formula & theory & remark & result \\
\hline
F-43m AlP(111)A/I-42d CuInSe2(101) interface & ML-r²SCAN+rVV10 & this method failed a lab check & work of separation 1.4 J/m² \\
junction between Al0.75Ga0.25As0.5625Sb0.4375 and Al0.625Ga0.375As0.3125Sb0.6875, strained to InAs0.25P0.75 (001) & ML-HSE06 + spin-orbit coupling & this method failed a lab check & electron barrier from the first layer into the second 0.1 eV \\